Surrogate-model predictions

| formula | space group | system | theory | remark | transition level above valence band (-4/-6) [eV] |
|---|---|---|---|---|---|
| HfO2 | Pca21 | C on Hf's site next to Si on O's site | estimated DFT-HSE06 | shallow levels aren't counted | 5.54 |